README: all listed values are machine-learned estimates of what the stated method would give and should not be cited as calculations or measurements. Some random noise has been added.

Surrogate HSE06 defect-pair binding energy (all species neutral, positive for attraction) for H occupying one O site adjacent to interstitial H in bixbyite In2O3: about 0.7 eV.
Estimated dopant segregation energy (positive if the dopant prefers the semiconductor interior to every interface site) for the Al_i defect at the SiGe(001) face beneath a layer of amorphous Y2O3 (remark: an idealized interface; a learned potential made the glass) (surrogate r2SCAN): -3.81 eV.
With the surrogate r2SCAN functional, the interfacial segregation energy for interstitial Hf at the interface of Nb3Pt (relaxed from COD 1538015) on Si(110) (remark: an idealized interface) works out to -2.5 eV.
For the interface segregation energy (lowest-energy interface site minus semiconductor bulk site) of a single Hf interstitial sitting between the LaZn4 film and the Si(001) surface (remark: an idealized interface), surrogate r2SCAN yields -1.4 eV.
The surrogate HSE06 value of the pair binding strength (energy by which the neutral pair lies below its separate neutral constituents) for a single C interstitial and one Ni atom in place of a host Ti atom on neighbouring sites in rutile TiO2 is 2.33 eV.
System: the Si_Y substitutional defect as a nearest neighbour of Co at an interstitial site in Y2O3 (Ia-3); functional: surrogate HSE06; defect binding energy (pair and separate parts all uncharged, positive means bound): about 1.7 eV.
Result for Au(001) on MgGa2O4(001) (spinel structure) with a sheet density of 1.3e15 S atoms per cm² trapped beneath the film (remark: this method failed a lab check: a work of adhesion's change between two substrates), surrogate r2SCAN+rVV10 level, relaxed adhesion energy (work per area to split the interface, minimized over which surface keeps the impurity): 0.4 J/m2.
When Se substituting for As next to an extra Ti atom between lattice sites in zinc-blende BAs is treated with surrogate HSE06, the pair dissociation energy (energy needed to split the neutral pair into isolated neutral defects) is 0.51 eV.
With exchange and correlation described by surrogate r2SCAN, the interface segregation energy (referenced to the dopant inside the semiconductor, negative if the best interface site attracts it) for the amorphous Ho0.7Si0.3O1.41N0.16/Ge(001) interface with one Nb atom in an interstitial position (remark: an idealized interface; a learned potential made the glass) is -7.65 eV.
The value we adopt for the surrogate r2SCAN relaxed work of separation (cost per unit area of detaching the film, with the impurity on the more favourable face) of the interface between Pd(001) and In2O3(110) (bixbyite structure) containing B at 11.0 atoms per nm² (remark: not checked against measurements) is about 1.66 J/m².
Within surrogate r2SCAN, the bulk-to-interface segregation energy for an interstitial Al atom at the buried interface of Er-covered Si(001) (remark: an idealized interface) comes to about -3.9 eV.
Note on In(101) on C-ended ζ-Fe2N-type W2C(110) with 11.3 atoms of O per square nanometre trapped beneath the film (remark: this method has passed no lab check, and failed one on pairs that react): relaxed work of adhesion with surrogate r2SCAN+rVV10 is about 1.4 J/m2.
This section concerns the nearest-neighbour configuration of Nb at a site normally held by Si and interstitial B in SiGe, ordered as zinc blende (the real alloy is random), whose pair dissociation energy (energy needed to split the neutral pair into isolated neutral defects) in surrogate HSE06 is about 1.4 eV.
The surrogate r2SCAN result for the minimum segregation energy (interface minus semiconductor interior, at the most favourable site) of the P_Ge substitutional defect at an interface site in the La5Si3/Ge(111) stack (remark: an idealized interface) is -1.1 eV.
Going by surrogate HSE06, the binding energy (neutral pair relative to its separate neutral parts, positive if bound) for one Mn atom in place of a host Ge atom with one Br atom in place of a host Si atom as its nearest neighbour in SiGe (F-43m) should be 2.3 eV.
Note that the surrogate HSE06 complex binding energy (sum of the two neutral formation energies minus that of the neutral pair) for a defect pair in zinc-blende ZnSe with an extra Ru atom between lattice sites next to the Br_Se substitutional defect is 0.5 eV.
For Ag at an interstitial site and a single Ru atom replacing Ge in adjacent positions in the rutile GeO2 lattice, the surrogate HSE06 neutral binding energy (referenced to the two isolated neutral defects, positive if pairing is favoured) is 3.1 eV.
Surrogate r2SCAN interfacial work of separation (both surfaces relaxed, impurity retained by the one that binds it more strongly) for the Ag(111)/OsB2(210) (ruthenium diboride structure) interface after the addition of 2.5 atoms of S per square nanometre (remark: not checked against measurements): about 1.4 J/m2.
